A fitted model's guesses (not simulated directly).

According to ML-r2SCAN meta-GGA, YPdAg4 (R3m, no. 160) has a predicted band gap of 0.0 eV.
According to ML-r2SCAN meta-GGA, BiCuTeO6 (Pc) has an enthalpy of formation of -1.0 eV/atom.
According to ML-r2SCAN meta-GGA, Ce3Al12Fe6Co3Ru4 (Pmmm, no. 47) has a predicted band gap of 0.0 eV.
At the ML-r2SCAN meta-GGA level, Pr2Ti5Zn3Ge5 (I4/mmm, no. 139) shows a room-temperature resistivity of 73 uOhm cm.
At the ML-r2SCAN meta-GGA level, NaBeAlS3 (Pmn21, no. 31) shows a low-frequency dielectric constant of 7.
According to ML-DFT-LDA, YSc3AgPt3 (P3m1) has a K0 of 126 GPa.
At the ML-HSE06+SOC level, Si0.875Ge0.03125Sn0.09375/Si0.75Ge0.25 on InP(001) (remark: this method failed a lab check) shows a conduction band lineup (Si0.75Ge0.25 measured from Si0.875Ge0.03125Sn0.09375) of 0.0 eV.
At the ML-r2SCAN meta-GGA level, amorphous Hf69Sr16Ni15 oxide (remark: a learned potential made the glass) shows a low-frequency dielectric constant of 17.
According to ML-r2SCAN+rVV10, glassy Ge22Sb11Se41Te26 (remark: a learned potential made the glass) has a volumetric mass density of 4.9 g/cm3.
At the ML-r2SCAN+U on a learned potential's paths level, calcium vacancy (Va(Ca)) diffusion in Ca2VO4 (P21/c, no. 14) (ion charge: 3, path: the easiest) shows a migration energy ΔEm of 1.0 eV.
According to ML-DD-RSH-CAM, the Fe(Ni) defect in CaNi3Pb12S15 (Cm, no. 8) (remark: further charges may be stable) has a donor level (+1/0) above Ev of 0.9 eV.
According to ML-r2SCAN meta-GGA, Ca2MgAl2Si3O12 (P1, no. 1) has an optical dielectric constant of 2.9.